Surrogate-model predictions

crystal & case & method & remark & result \\
\hline
4H-silicon carbide & nearest-neighbor B_C–Cu_Si pair & ML-predicted DFT-HSE06 & shallow levels aren't counted & E(-2/-3) - E_VBM 2.64 eV \\
α-alumina & nearest-neighbor Ga_Al–Re_Al pair & surrogate DFT-HSE06 & shallow levels aren't counted & E(+3/+2) - E_VBM 1.21 eV \\